Estimates, from a fitted model

For each compound: ML-estimated bulk modulus [gigapascals]; ML-estimated Debye temperature [kelvin]
Al0.8Ge2.528Co3.792W0.88 | 190 410
CdRbI₃ | 15 110
BaClO | 35 200
CrOF | 130 560
La2SF4 [R-3m] | 90 340
Ag₂S₂Co₃ | 100 270
NiCrS | 110 350
HOsO₃ [Pnma, No. 62] | 140 450
Zn₀.₃₇Mn₀.₆₃Cr₂O₄ | 200 560
Na₀.₉₇Li₀.₀₃ZnP [P4/nmm, No. 129] | 45 340
Y4VH4ClO6 | 100 450
NaAg3Rh2O6 | 110 260
Fe0.1Co0.9Rh2 | 230 430
LiSi₃BO₈ | 80 670
Zn₃ScAs₃O₁₀ | 73 360
Ti₂BS | 160 650
La₃N₁₀Nb₃O₁₃Zr₈ | 160 490
Mo₃RbO₈ | 57 310
Mn4Sb2O9 | 150 460
FeOsSn | 170 280
Al7VSe8O4 | 36 270
Mn₀.₉₅Os₀.₀₅As₀.₉₆₈ | 41 290
EuZn2Sn2Cl10 | 24 180
Pr₁.₈₈Bi₀.₁₂Pt₂O₇ | 190 390